Machine-learning estimates, not calculations

formula  symmetry  case  functional  result
α-Al2O3  R-3c  Fe on Al's site next to N on O's site  ML-estimated HSE06  fixed-charge binding energy for Fe_Al(-2) + N_O(-1) → Fe_Al–N_O(-3) -1.04 eV
zinc-blende AlAs  -  vacant Al site paired with Ta at a site normally held by Al at nearest-neighbour distance  estimated HSE06  reaction energy gain for Ta_Al(+2) + v_Al(-1) → Ta_Al–v_Al(+1) 1.08 eV